- Ba6Mg12Co2PdRh3 in P-1: ML-DFT-r2SCAN B 31 GPa
- orthorhombic Al4 Cu1 Mg1 in Cmcm: ML-DFT-r2SCAN B 83 GPa